Every entry in this file is a machine-learned estimate of what the listed functional would return, not a calculated or measured result. Some random noise has been added.

According to ML-predicted r2SCAN, the interface segregation energy (referenced to the dopant inside the semiconductor, negative if the best interface site attracts it) for the Hf5Si3 (Mn5Si3 type)/SiGe(110) heterointerface hosting an interstitial Co atom (remark: an idealized interface) equals -2.03 eV.
The ML-predicted HSE06 prediction for the full dissociation energy (cost of separating the cluster into a vacancy and individual dopants, all neutral) of a monovacancy with two Se and two Zn substituted in its first shell in Si is 8.5 eV.
Turning to Al3Sc(111) on rock salt-type TaN(001) with S impurities at 4.2e14 cm⁻² trapped beneath the film (remark: this method has passed no lab check, and failed one on pairs that react), the ML-predicted r2SCAN+rVV10 work of separation (relaxed, with the impurity staying on whichever surface gives the lower energy) amounts to 0.9 J/m2.
The ML-predicted HSE06 number for the binding energy (cost of moving the two defects far apart, all species neutral) of SiGe, ordered as zinc blende (the real alloy is random) containing a single Li interstitial and N on the Ge sublattice as nearest neighbours is 1.1 eV.
For the interface segregation energy (lowest-energy interface site minus semiconductor bulk site) of the O_i defect where Yb3Si5 meets SiGe(001) (remark: an idealized interface), ML-predicted r2SCAN yields about -1.7 eV.
Property: interface segregation energy (lowest-energy interface site minus semiconductor bulk site); system: C on a host lattice site in the interfacial region of Rh (fcc)/Si(001) (remark: an idealized interface); ML-predicted r2SCAN value: -0.30 eV.
Turning to a pair of adjacent defects in BeO comprising substitutional Cl on the O site and one Ca atom in place of a host Be atom, the ML-predicted HSE06 binding energy (cost of moving the two defects far apart, all species neutral) amounts to about 0.3 eV.
For the relaxed interfacial work of separation of the interface between Ru(0001) and B-ended VB2(0001) (aluminium diboride structure) containing 9.3 atoms/nm² of O (remark: this method has passed no lab check, and failed one on pairs that react), ML-predicted r2SCAN+rVV10 yields 1.5 J/m2.
